ordered K1.5Na0.5HfS3 in #12 by ML-hybrid DFT (HSE06) => estimated band gap 3.07 eV
Cu2As2O7 in #12, Ir_{Cu} by ML-hybrid DFT (HSE06) (remark: further charges may be stable) => (0/-) charge transition level above the VBM 3.16 eV
NiAl(110) [Pm-3m] on a Cu2GeSe3(010) [Cc] substrate by ML-r2SCAN+rVV10 with HSE06 band edges (remark: this method failed a lab check) => electron Schottky barrier -0.10 eV
V8Ga2Si2CN3 in #146 by ML-DFT (r2SCAN) => modulus of rigidity (G) 123 GPa